Formula	Space group	Functional	Shear modulus [GPa]
Sr4Pd3Ge	Pmm2, No. 25	ML-r2SCAN meta-GGA	17.0